Estimates, from a fitted model

Columns: ML-estimated Debye θ [K]; ML-estimated volume per atom [Å³ per atom]
YSbSe: 266, 25.1
NiGaDy: 280, 17.98
Zr2Pr2S7: 309, 22.0
LaO (lanthanum monoxide): 357, 17.13
cubic Ni2NbMg (Fm-3m): 297, 14.10
tetragonal Cu2SrP2 (I4/mmm): 338, 17.02
Sn7Pd10: 238, 17.74
Gd4Mg1.36Pd0.64: 183, 28.8
WInVNbTi: 311, 16.95
Sc0.2MnSiLu0.8: 358, 17.23
Ce3As5Ni2: 282, 20.8
tetragonal BiDyS2O (P4/nmm): 225, 21.1
WAu12: 151, 16.78
Rb2Ge2P2O: 225, 26.0
SmCo4P12: 597, 14.14
LaIrPSe (P4/nmm): 255, 21.2
PrGa0.92Al0.08Ge: 339, 22.2
GdNiSn2: 248, 21.5
Al7Mn3Er: 486, 15.57
CrCeSi3: 370, 16.92
PdNa2Cs2F6: 240, 18.00
Mg3Sb1.3731V0.1194Bi0.4975Te0.01: 204, 25.6
CeGe4Zn2: 288, 19.71
Ho6Zn2Ge7O25: 423, 12.70